Surrogate-model predictions for known or invented materials.

| formula | space group | system | method | remark | result |
|---|---|---|---|---|---|
| Si (001) contacted by MgPd | - | - | ML-r2SCAN | - | interface energy 0.54 J/m² |
| CdGeRuO5 | No. 63 | - | ML-r2SCAN | - | predicted band gap 0.58 eV |
| RuAl(110) on Ta2O5(110) (B-type pentoxide structure) | - | - | ML-r2SCAN+rVV10 with HSE06 band edges | - | electron barrier 1.63 eV |
| HoHg (100) deposited on TiTe2 (0001) | - | - | ML-r2SCAN+rVV10 | this method failed a lab check | work of separation 2.13 J/m² |
| PbZrO3 (001)/rhombohedral Al2O3 (0001) heterointerface | - | - | ML-r2SCAN+rVV10 with HSE06 band edges | - | valence offset (film less substrate) 1.24 eV |
| Ta-Nb-Si-O glass (cation ratio Ta:Nb:Si = 76:19:5) | - | - | ML-r2SCAN | a learned potential made the glass | static dielectric constant 18.7 |
| Pnma LaYO3(100) on P6/mmm YCo5(0001) | - | - | ML-r2SCAN+rVV10 | this method failed a lab check | work of separation 2.14 J/m² |
| K3Y3PaS8 | P21/c | neutral S vacancy, S-rich | ML-r2SCAN+rVV10 | - | formation energy 5.01 eV |